amorphous 29Bi2O3·56.8ZrO2·14.2TiO2 was studied in ML-r2SCAN meta-GGA (remark: a learned potential made the glass), where its static dielectric constant equals 25.6.
the Sc2AlC MAX phase(10-11) surface was studied in ML-r2SCAN+rVV10, where its surface energy equals 1.41 J/m².
Within ML-r2SCAN meta-GGA, amorphous Si0.57B0.22Pb0.21O1.222N0.305 (remark: a learned potential made the glass) is found to have a static dielectric constant of 7.7.
A dilute Mg solute in W (Im-3m) was studied in ML-r2SCAN meta-GGA, where its heat of solution from its element equals 1.34 eV.